Rough figures, taken from calculations and perturbed at random

| formula | symmetry | system | functional | remark | result |
|---|---|---|---|---|---|
| zircon-type ZrSiO4 | - | nearest-neighbour configuration of a vacant O site and the Si vacancy | approximate HSE06 | the host may rearrange around v_O–v_Si(+1); v_O–v_Si can rearrange into a lower defect | location of ε(+1/-2) above the valence band edge 2.01 eV |
| Cu2O | Pn-3m | substitutional Mg on the Cu site paired with a single Cu vacancy at nearest-neighbour distance | approximate HSE06 | the host may rearrange around v_Cu(0) | neutral binding energy 3.49 eV |